Machine-learning estimates, not calculations

When a Ga-on-Al substitution complexed with a Ta-on-Al substitution (GaAl–TaAl) in α-aluminum(III) oxide is calculated with surrogate HSE06, the pairing energy (positive = bound) for neutral defects is 0.23 eV.